Predictions of a model fitted to DFT:

Ba₂Ni(PO₄)₂ (#12) | ML-r²SCAN (remark: without LO-TO splitting) | ω_max(Γ): 1124 cm-1